Surrogate-model predictions

Task: estimate the surrogate r²SCAN+rVV10 result for antifluorite Li<sub>2</sub>O (111) covered by orthorhombic BaPdS<sub>2</sub> (110).
Answer: work of separation 0.46 J/m²

Task: estimate the surrogate r²SCAN+rVV10 result for P63/mmc AlTi4N3(0001) on Pm-3n V3Sb(100).
Answer: work of separation 3.84 J/m²

Task: estimate the surrogate r²SCAN+rVV10 result for fcc Pt (111) covered by orthorhombic Y<sub>3</sub>Ge<sub>5</sub> (010).
Answer: work of separation 3.46 J/m²

Q: What does surrogate r²SCAN+rVV10 give for rhombohedral Sr<sub>2</sub>NI (0001) covered by cubic AlAs (111)B?
A: The work of separation is 0.32 J/m².

Q: What does surrogate r²SCAN+rVV10 give for C15 NdMg<sub>2</sub> (110) covered by tetragonal Ti<sub>3</sub>Ge (110)?
A: The work of separation is 2.25 J/m².

Q: What does surrogate r²SCAN+rVV10 give for rhombohedral Ba<sub>2</sub>NF (10-14) covered by tetragonal Zr<sub>2</sub>Ni (211) (remark: this method failed a lab check: work of separation)?
A: The work of separation is 1.62 J/m².

Q: What does surrogate r²SCAN+rVV10 give for Fd-3m MgCu2(111) on Fm-3m Ir(111)?
A: The work of separation is 4.15 J/m².

Q: What does surrogate r²SCAN+rVV10 give for an Ag (001) coating on β-silicon nitride-structured Si<sub>3</sub>N<sub>4</sub> (0001) (remark: this method failed its lab check)?
A: The work of separation is 1.08 J/m².

Task: estimate the surrogate r²SCAN+rVV10 result for trigonal ZrSe<sub>2</sub> (0001) covered by cubic Laves phase ScNi<sub>2</sub> (111) (remark: this method failed a lab check: work of separation).
Answer: work of separation 1.88 J/m²

Task: estimate the surrogate r²SCAN+rVV10 result for orthorhombic AuSn<sub>4</sub> (001) covered by hcp Tl (10-11).
Answer: work of separation 0.92 J/m²

Task: estimate the surrogate r²SCAN+rVV10 result for orthorhombic Cr<sub>3</sub>C<sub>2</sub> (001) covered by tetragonal YSi<sub>2</sub> (001).
Answer: work of separation 4.04 J/m²

Q: What does surrogate r²SCAN+rVV10 give for a CuZn (110) coating on ZrC (001) (remark: this method has passed no lab check, and failed one on pairs that react)?
A: The work of separation is 2.25 J/m².

Q: What does surrogate r²SCAN+rVV10 give for monoclinic HfTe<sub>3</sub> (001) covered by tetragonal WSi<sub>2</sub> (001)?
A: The work of separation is 0.95 J/m².

Q: What does surrogate r²SCAN+rVV10 give for P63/mmc Re(10-10) on Fm-3m ZrN(100)?
A: The work of separation is 3.15 J/m².

Task: estimate the surrogate r²SCAN+rVV10 result for tetragonal Cu<sub>2</sub>ZnSnSe<sub>4</sub> (100) covered by cubic AlP (100).
Answer: work of separation 1.82 J/m²

Q: What does surrogate r²SCAN+rVV10 give for I4/mmm TiH2(101) on R-3c LaAlO3(11-20) (remark: this method failed a lab check: work of separation)?
A: The work of separation is 1.19 J/m².

Task: estimate the surrogate r²SCAN+rVV10 result for CsCl-type LiTl (110) covered by cubic YP (100).
Answer: work of separation 0.85 J/m²

Q: What does surrogate r²SCAN+rVV10 give for cubic CuBr (100) covered by tetragonal SnO (001)?
A: The work of separation is 0.63 J/m².

Task: estimate the surrogate r²SCAN+rVV10 result for perovskite PrScO<sub>3</sub> (100) covered by cubic CoCr<sub>2</sub>O<sub>4</sub> (110).
Answer: work of separation 2.99 J/m²

Q: What does surrogate r²SCAN+rVV10 give for I4/mcm Hf2Si(211) on P63/mmc Co(0001)?
A: The work of separation is 4.15 J/m².

Q: What does surrogate r²SCAN+rVV10 give for cubic BaSnO<sub>3</sub> (100) covered by rhombohedral RbTbS<sub>2</sub> (0001)?
A: The work of separation is 0.48 J/m².

Q: What does surrogate r²SCAN+rVV10 give for R-3m As(0001) on R-3m Sb2Te2Se(0001) (remark: this method failed a lab check: work of separation)?
A: The work of separation is 0.26 J/m².

Task: estimate the surrogate r²SCAN+rVV10 result for RbDyO2(0001) (R-3m) on a Rb2PtCl6(111) (Fm-3m) substrate.
Answer: work of separation 0.47 J/m²

Task: estimate the surrogate r²SCAN+rVV10 result for hexagonal BaAgSb (10-10) covered by tetragonal HfO<sub>2</sub> (100).
Answer: work of separation 0.87 J/m²